Compound, Space group, System, Method, Remark, Result
NiMo on amorphous HfO2, -, -, ML-r²SCAN, a learned potential made the glass, rigid work of separation 2.37 J/m^2
tetragonal Ga5Sb2, "P4/mbm, no. 127", "interchange of one Ga atom and one Sb atom, charge: 0", ML-r²SCAN, -, total energy change on exchanging the positions of two nearby atoms 0.61 eV
monoclinic BiF2InO2, "P21/c, no. 14", -, ML-HSE06, -, predicted bandgap energy 4.27 eV
Zr2Cu on GaN(0001), -, -, ML-r²SCAN, -, interfacial energy per unit area (γ_int) -1.00 J/m^2